# Values estimated by a neural network for known or invented materials

[ML-r²SCAN+rVV10] 1L-MoTe₂/TiSe₂: Wad (unrelaxed) = 0.30 J m-2
[ML-hybrid DFT (HSE06)] ZnSn2O5 (space group Cmcm), Au on Zn's site (remark: further charges may be stable): (+/0) charge transition level above the VBM = 1.71 eV
[ML-r²SCAN+rVV10] CuIn5Se4 (space group C2/m), neutral Cu vacancy, Cu-rich: ΔEf = 0.16 eV
[ML-r²SCAN with HSE06's shift] amorphous Hf84Ge16 oxide (remark: a learned potential made the glass; this method failed a lab check): estimated Tauc-plot optical bandgap = 5.33 eV
[ML-r²SCAN with HSE06 band edges] film of Zr₅Si₃ on GaN(101̄0) (remark: this method failed a lab check): n-type SBH = 0.80 eV
[ML-HSE06+SOC] junction between Zn₀.₃₇₅Cd₀.₆₂₅Se and In₀.₆₂₅Al₀.₃₇₅As grown on InP(001) (remark: this method failed a lab check): VBO (Zn₀.₃₇₅Cd₀.₆₂₅Se − In₀.₆₂₅Al₀.₃₇₅As) = -0.66 eV
[ML-r²SCANh] Nb₅TlRb₄S₁₅ (space group Pm, monoclinic): ε∞ = 5.57
[ML-DFT (r2SCAN)] a-Si₂₄.₂Mg₉.₆Zr₂.₇Y₁.₉O₅₂.₄N₉.₂ (remark: a learned potential made the glass): static k value = 7.8
[ML-DFT (r2SCAN)] a-Ta₁₈.₇Ge₆Si₅.₄O₆₉.₈ (remark: a learned potential made the glass): static k value = 11.9
[ML-r²SCAN+rVV10] AcB₆SbAs (space group R3̄m, rhombohedral), (101̄1) face: valence band maximum below the vacuum level = 4.42 eV
[ML-DFT (r2SCAN)] La8AgGa2 (space group C2/m): formation enthalpy = -0.29 eV/atom
[ML-DFT (r2SCAN)] amorphous SiO₂/HfO₂ interface modified by an oxide layer of 75 at.% Tl and 25 at.% Po on a cation basis (remark: a learned potential made the glass; this method failed a lab check; the HfO2 is largely crystalline): shift in threshold voltage = -1.128 V